Calculated results with some random noise added

## m-HfO2, Zr at a site normally held by Hf next to Al occupying one Hf site
approximate HSE06 results
neutral-state association energy: -0.21 eV